MgGa12Al6 in Pnma
functional: ML-DFT-r2SCAN
predicted band gap: 0.00 eV